Machine-learning estimates for materials that may not exist (not simulated directly)

ML-r2SCAN meta-GGA predicts that RaHgTe₂ [I4/mcm] has a r2SCAN electronic dielectric constant of 7.94.
an ML model of a learned potential predicts that glassy yttrium silicon oxynitride (Y₀.₅₂Si₀.₄₈O₀.₉₆₃N₀.₅₁₈) has a mass density (ρ) of 4.20 g/cm³.
ML-r²SCAN, quasi-harmonic to first order gives BaLaNbO₅ [P4/nmm] a r2SCAN-calculated average linear thermal expansivity at T = 300 K of 9.7 ×10⁻⁶ K⁻¹.
ML-r2SCAN meta-GGA predicts that Ba₅Ta₄O₁₅ [P3̄m1] has an electron band mass of 1.34 mₑ.